Machine-learning estimates, not calculations

Crystal; Space group; Case; Method; Remark; Result
zinc-blende InP; -; Ga at a site normally held by P paired with Mo substituting for In at nearest-neighbour distance; ML-HSE06; -; binding energy (positive if they attract) (Ga_P(-1) + Mo_In(+1) → Ga_P–Mo_In(0)) 1.51 eV
wurtzite AlN; P63mc; W at a site normally held by Al adjacent to a single H interstitial; ML-predicted HSE06; shallow levels aren't counted; ε(+2/+1) measured down from the conduction band edge 3.14 eV
α-Al2O3; R-3c; La_Al-P_O pair; surrogate HSE06; shallow levels aren't counted; +1/0 charge-state transition energy above the VBM 3.31 eV
4H-SiC; -; Mg substituting for Si and an extra Ni atom between lattice sites side by side; surrogate HSE06; shallow levels aren't counted; transition level above valence band (+1/0) 0.25 eV
cubic Sc2O3; -; vacancy left by a missing Sc atom as a nearest neighbour of interstitial Be; estimated HSE06; -; binding energy of the complex formed via v_Sc(-1) + Be_i(+2) → v_Sc–Be_i(+1) 2.55 eV
wurtzite ZnO; -; interstitial Ni next to interstitial Zn; ML-predicted HSE06; shallow levels aren't counted; +4/+3 charge-state transition energy above the VBM 0.21 eV
monoclinic ZrO2; -; N on O's site next to interstitial Co; ML-HSE06; shallow levels aren't counted; position of the -1/-2 level above the VBM 5 eV
zinc-blende GaAs; -; Ba at a site normally held by Ga paired with the Zn-on-Ga substitution at nearest-neighbour distance; surrogate HSE06; shallow levels aren't counted; CBM-referenced depth of ε(0/-1) 0.89 eV
YOF; R-3m; interstitial Mn atom in the +2 charge state, rhombohedral; ML-r2SCAN; -; migration barrier 2.07 eV
molybdenite (MoS2); P63/mmc; P on S's site next to interstitial F; ML-estimated HSE06; -; binding energy (positive if they attract) (P_S(-1) + F_i(-1) → P_S–F_i(-2)) -0.27 eV
ZnTe; -; interstitial Fe in charge state 0, zinc-blende; ML-estimated HSE06; -; migration energy 0.52 eV
AlAs; F-43m; N_As–V_As pair, q = +1, zinc-blende; estimated r2SCAN; -; migration barrier 2.63 eV
wurtzite GaN; -; Br_N-Nb_Ga pair; ML-HSE06; shallow levels aren't counted; +2/0 ionization level above the VBM 2.86 eV
wurtzite BeO; P63mc; single Mo atom replacing Be next to the S-on-O substitution; ML-estimated HSE06; shallow levels aren't counted; -1/-2 ionization level above the VBM 8.16 eV
BN; F-43m; interstitial Cr atom with C at an interstitial site as its nearest neighbour; ML-estimated HSE06; shallow levels aren't counted; ε(0/-1) above the valence band maximum 4.75 eV
zinc-blende SiGe; -; substitutional Cr on the Ge sublattice paired with substitutional Cu on the Ge sublattice, an ordered alloy; ML-predicted HSE06; -; binding energy for E_F pinned at mid-gap 0.53 eV
beta-Si3N4; -; Te on the N site beside substitutional B on the Si sublattice; estimated HSE06; -; binding energy of the complex formed via B_Si(-1) + Te_N(-1) → B_Si–Te_N(-2) 0.59 eV
alpha-quartz SiO2; P3221; antimony atom occupying a silicon site next to a hydrogen interstitial; ML-HSE06; shallow levels aren't counted; 0/-2 transition level relative to the CBM (downward) 1.03 eV
BAs; -; interstitial Ca atom, q = +2, zinc-blende; ML-predicted r2SCAN; -; kinetic barrier to long-range diffusion 1.94 eV
ZnS; -; diffusing Ge interstitials with charge 0, zinc-blende; ML-estimated HSE06; -; kinetic barrier to long-range diffusion 0.78 eV
ZrSiO4; I41/amd; Al_Si-Sr_Si pair; ML-HSE06; -; binding energy at E_F = the valence band's top 0.4 eV
fluorite CeO2; -; silicon on the oxygen site next to a copper atom at an interstitial site; surrogate HSE06; -; binding energy (positive if they attract) (Si_O(-1) + Cu_i(+1) → Si_O–Cu_i(0)) 1.11 eV
MgO; Fm-3m; complex of an extra Li atom between lattice sites and the As-on-O substitution at nearest-neighbour separation; surrogate HSE06; shallow levels aren't counted; +6/+5 level, VBM-referenced 0.08 eV
Ge; Fd-3m; +3 state of the Ga interstitial, diamond-cubic; surrogate r2SCAN; -; kinetic barrier to long-range diffusion 0.75 eV
crystalline InGaZnO4, with Ga and Zn ordered in rows; -; nearest-neighbour pair of one O atom in an interstitial position and Ca substituting for Zn; ML-HSE06; shallow levels aren't counted; +1/0 level, VBM-referenced 0.77 eV
monoclinic HfO2; P21/c; lutetium substituting for hafnium paired with interstitial carbon; ML-predicted HSE06; -; binding energy of the complex formed via Lu_Hf(-1) + C_i(-2) → Lu_Hf–C_i(-3) -0.2 eV
hexagonal La2O3; -; one C atom in place of a host O atom directly beside the O vacancy; ML-predicted HSE06; shallow levels aren't counted; E_C − ε(+2/+1) 2.45 eV
silicon; -; substitutional Ba on the Si sublattice paired with a Bi atom occupying a Si site; surrogate HSE06; -; neutral-state association energy 1.22 eV
fcc Cu; -; S on the Cu site paired with a Cu vacancy; ML-predicted r2SCAN; -; migration barrier 0.83 eV
cubic Y2O3; Ia-3; nearest-neighbour configuration of the O vacancy and Mo substituting for Y; estimated HSE06; -; association energy for Mo_Y(0) + v_O(+1) → Mo_Y–v_O(+1) 0.72 eV
zinc-blende ZnSe; F-43m; Mo on Zn's site next to Si on Zn's site; ML-estimated HSE06; -; binding energy of the pair in charge state 0 0.52 eV
CaF2; Fm-3m; S on interstitial sites, q = +2, fluorite-type; estimated HSE06; -; activation energy for migration 1.27 eV